Estimates for ideal, clean interfaces

Q: What does estimated r2SCAN+rVV10 give for cubic LaAlO3(110) with a cubic MgAu(110) overlayer (remark: this method failed a lab check: work of separation)?
A: The work of separation is 1.1 J/m².

Q: What does estimated r2SCAN+rVV10 give for orthorhombic RuB2(001) with a hexagonal TaS2(0001) overlayer?
A: The work of separation is 2.02 J/m².

Task: estimate the estimated r2SCAN+rVV10 result for hexagonal CdBr2(0001) [4H polytype] with a W(110) [Im-3m] overlayer (remark: this method failed a lab check: work of separation).
Answer: work of separation 0.33 J/m²

Task: estimate the estimated r2SCAN+rVV10 result for rhombohedral CuCrO2(01-12) with an orthorhombic Ca2SnO4(111) overlayer.
Answer: work of separation 1.4 J/m²

Q: What does estimated r2SCAN+rVV10 give for cubic Mo(111) with a hexagonal TaB2(0001) overlayer?
A: The work of separation is 4.99 J/m².

Task: estimate the estimated r2SCAN+rVV10 result for monoclinic Ga4GeO8(001) with an orthorhombic BaAg2(011) overlayer (remark: this method failed a lab check: work of separation).
Answer: work of separation 1.34 J/m²

Q: What does estimated r2SCAN+rVV10 give for AgMg(110) deposited on rock salt-structured KCl(001) (remark: this method failed a lab check: a work of adhesion's change between two substrates)?
A: The work of separation is 0.34 J/m².

Task: estimate the estimated r2SCAN+rVV10 result for Pm-3m SrMg(110) on P63/mmc Zn(0001).
Answer: work of separation 1.47 J/m²